Surrogate-model predictions

Vacancy-assisted H on Si sites (with V_Si) carrying total charge +1 in SiC (4H) was studied in surrogate HSE06, where its migration barrier equals 4.52 eV. Within ML-estimated HSE06, a vacancy on the Hf sublattice adjacent to one Y atom in place of a host Hf atom in monoclinic HfO2 is found to have a binding energy (positive if they attract) (Y_Hf(-1) + v_Hf(0) → Y_Hf–v_Hf(-1)) of 0.32 eV.